{"formula": "calcium magnesium tantalum oxide (Ca5Mg10Ta12O45)", "sg": "P-3m1", "xc": "ML-r²SCAN", "energy of formation [eV/atom]": -3.17}